Estimates, from a fitted model

For each compound: ML-estimated stiffness coefficient C44 [GPa]; ML-estimated ΔH_f [eV/atom]; ML-estimated Young's modulus [GPa]
HBrO3: 11.3 -0.25 28.9
K2ICl: 4.87 -1.97 18.1
EuTi0.8Nb0.2O3 (Pm-3m): 100 -3.41 232
SeTi4: 73 -0.57 149
LaGe3: 42.0 -0.58 97
BaZrCl6: 9.9 -2.45 27.0
HgCa2Rb2Br8: 5.8 -1.83 18.3
Zr2AlV: 55 -0.28 109